Surrogate-model predictions for materials that may not exist (not calculations).

InP(100) contacted by FePt(001) by ML-r²SCAN+rVV10 with HSE06 band edges (remark: this method failed a lab check) → Schottky barrier height for electrons 0.62 eV
Al₂S₃(0001) (R3̄c) contacted by Mo₂GaC(0001) by ML-r²SCAN+rVV10 with HSE06 band edges (remark: this method failed a lab check) → Schottky barrier height for electrons 0.70 eV
B₄C(010) contacted by ZrN(100) by ML-r²SCAN+rVV10 with HSE06 band edges (remark: this method failed a lab check) → Schottky barrier height for electrons 2.40 eV
Ga₂AsP(100) [zincblende (110)] contacted by Cd(101̄0) by ML-r²SCAN+rVV10 with HSE06 band edges (remark: this method failed a lab check) → Schottky barrier height for electrons 1.17 eV
SrMg₂As₂(0001) contacted by Nb₂AlC(0001), lattice match 3 by ML-r²SCAN+rVV10 with HSE06 band edges (remark: this method failed a lab check) → Schottky barrier height for electrons 0.24 eV
GaAs(110) contacted by hexagonal NbN(101̄0) by ML-r²SCAN+rVV10 with HSE06 band edges (remark: this method failed a lab check) → Schottky barrier height for electrons 0.66 eV
CuBr(110) contacted by WC(101̄1) by ML-r²SCAN+rVV10 with HSE06 band edges (remark: this method failed a lab check) → Schottky barrier height for electrons 1.07 eV
Fm-3m LaS(100) on P-3m1 Mg3Sb2(10-11) by ML-r²SCAN+rVV10 with HSE06 band edges (remark: this method failed a lab check) → Schottky barrier height for electrons -0.24 eV
Sc₂S₃(001) contacted by Zr(101̄1) by ML-r²SCAN+rVV10 with HSE06 band edges (remark: this method failed a lab check) → Schottky barrier height for electrons 0.12 eV
CuAlSe₂(101) contacted by TiSi₂(021) (Cmcm) by ML-r²SCAN+rVV10 with HSE06 band edges (remark: this method failed a lab check) → Schottky barrier height for electrons 1.05 eV
Bi₂Al₄O₉(010) contacted by TaC(100) by ML-r²SCAN+rVV10 with HSE06 band edges (remark: this method failed a lab check) → Schottky barrier height for electrons 0.80 eV
hexagonal MoTe₂(0001) contacted by Zr₂InN(0001) by ML-r²SCAN+rVV10 with HSE06 band edges (remark: this method failed a lab check) → Schottky barrier height for electrons 0.40 eV
ZnSnAs₂(110) contacted by V₃S(110) by ML-r²SCAN+rVV10 with HSE06 band edges (remark: this method failed a lab check) → Schottky barrier height for electrons 0.18 eV
MgI₂(0001) contacted by TaN(112̄0) (P6̄m2) by ML-r²SCAN+rVV10 with HSE06 band edges (remark: this method failed a lab check) → Schottky barrier height for electrons 0.87 eV
Pm-3m ErMg(100) on Pnma CaSnO3(100) by ML-r²SCAN+rVV10 with HSE06 band edges (remark: this method failed a lab check; 4f levels left out) → Schottky barrier height for electrons -0.29 eV
Cmmm Nb5B6(010) on F-43m GaP(100), fit 2 by ML-r²SCAN+rVV10 with HSE06 band edges (remark: this method failed a lab check) → Schottky barrier height for electrons 1.43 eV
Bi₂Te₃(0001) contacted by Ca(100) by ML-r²SCAN+rVV10 with HSE06 band edges (remark: this method failed a lab check) → Schottky barrier height for electrons -0.72 eV
Pm-3m TaIr3(110) on Fm-3m MgS(100) by ML-r²SCAN+rVV10 with HSE06 band edges (remark: this method failed a lab check) → Schottky barrier height for electrons 1.23 eV
Cmcm HfGe2(010) on F-43m SiGe(110) by ML-r²SCAN+rVV10 with HSE06 band edges (remark: this method failed a lab check) → Schottky barrier height for electrons 0.83 eV
Sr₃P₂O₈(0001) contacted by LaCd(110) by ML-r²SCAN+rVV10 with HSE06 band edges (remark: this method failed a lab check) → Schottky barrier height for electrons 2.17 eV
GdInO₃(112̄0) contacted by Nb₂Se(100) by ML-r²SCAN+rVV10 with HSE06 band edges (remark: this method failed a lab check; 4f levels left out) → Schottky barrier height for electrons 0.18 eV
SrSe(100) contacted by Al(110) by ML-r²SCAN+rVV10 with HSE06 band edges (remark: this method failed a lab check) → Schottky barrier height for electrons 0.82 eV
CaMg₂Sb₂(0001) contacted by ThTe(100) by ML-r²SCAN+rVV10 with HSE06 band edges (remark: this method failed a lab check) → Schottky barrier height for electrons 0.23 eV
BaO(100) contacted by NbAs(001) by ML-r²SCAN+rVV10 with HSE06 band edges (remark: this method failed a lab check) → Schottky barrier height for electrons 0.08 eV